SrCaGeO4 (P21/m) was studied in ML-HSE06, where its birefringence equals 0.043.
Within ML-HSE06, AgFePO4 (Pnma, orthorhombic) is found to have a birefringence of 0.027.
Within ML-r²SCAN, RaB2S4 (Cc, monoclinic) is found to have a birefringence of 0.162.
ordered K0.8Na1.2As3 (C222_1, orthorhombic) was studied in ML-HSE06, where its birefringence equals 0.160.
Cu2BeSiSe4 (I-42m, tetragonal) was studied in ML-HSE06, where its birefringence equals 0.093.
ordered Cs1.5Li0.5MoO4 (P-3m1, trigonal) was studied in ML-r²SCAN, where its birefringence equals 0.019.
Within ML-r²SCAN, Rb3SbO3 (P2_13, cubic) is found to have a birefringence of 0.000.
FrYHf2O6 (P-31m, trigonal) was studied in ML-r2SCAN0, of the electrons alone, at long wavelengths, where its birefringence equals 0.150.
Within ML-HSE06, PdInCr4S8 (F-43m, cubic) is found to have a birefringence of 0.007.
Within ML-r2SCANh, of the electrons alone, at long wavelengths, YZr2VO8 (I-42m, tetragonal) is found to have a birefringence of 0.100.
Within ML-PBE0, of the electrons alone, at long wavelengths, Ti3GeCl8 (I-42m, tetragonal) is found to have a birefringence of 0.222.
Within ML-HSE06, NaGaCr2O4 (P2_1/m, monoclinic) is found to have a birefringence of 0.292.
Within ML-r²SCAN, NaAcRuH6 (Cc) is found to have a birefringence of 0.082.
Cr2W3O12 (Pbcn, orthorhombic) was studied in ML-r2SCAN+U and HSE06, where its birefringence equals 0.025.
Within ML-r2SCAN and HSE06, Pd2ZrF8 (P4_32_12, tetragonal) is found to have a birefringence of 0.046.
Within ML-r2SCAN, of the electrons alone, at long wavelengths, ordered FrTa0.4Nb0.6O2F2 (Pc, monoclinic) is found to have a birefringence of 0.250.
Sr4SiO6 (P-3m1, trigonal) was studied in ML-r2SCAN+U and HSE06, where its birefringence equals 0.010.
Cs5SmB3Sb2 (P-31m, trigonal) was studied in ML-HSE06, where its birefringence equals 0.255.
Mn3Cr3Cu2Ni2F30 (P2_1, monoclinic) was studied in ML-r2SCAN+U and HSE06, where its birefringence equals 0.076.
Ca2BAsRh2O8 (Pnma, orthorhombic) was studied in ML-r²SCAN, where its birefringence equals 0.172.
CuRbCrWO6 (Pc, monoclinic) was studied in ML-r2SCAN+U and HSE06, where its birefringence equals 0.219.
Within ML-HSE06, BaAg3ScS4 (Ama2, orthorhombic) is found to have a birefringence of 0.063.
Within ML-HSE06, Cs2Mo2O7 (P-1, triclinic) is found to have a birefringence of 0.077.
Within ML-r²SCAN, Ba2ScTaS6 (P21/c) is found to have a birefringence of 0.033.
Within ML-HSE06, HgZn2S3 (Cmc2_1, orthorhombic) is found to have a birefringence of 0.037.
MnSO4·H2O (C2/c, monoclinic) was studied in ML-PBEsol+U, on the structure from r2SCAN+U, of the electrons alone, at long wavelengths, where its birefringence equals 0.041.
Ba7B14Sb2Te3Se28 (Cc) was studied in ML-r²SCAN, where its birefringence equals 0.252.
Within ML-r²SCAN, TiSiH3NO8 (I41/amd) is found to have a birefringence of 0.105.
Within ML-r²SCAN, LuSc3O6 (Cm, monoclinic) is found to have a birefringence of 0.054.
Within ML-HSE06, Nb3As2Te5 (I-43m, cubic) is found to have a birefringence of 0.002.
Within ML-HSE06, K2Zn2O3 (I2_13, cubic) is found to have a birefringence of 0.000.
Gd3Sc2Tb3O12 (Ia-3d) was studied in ML-r²SCAN, where its birefringence equals 0.000.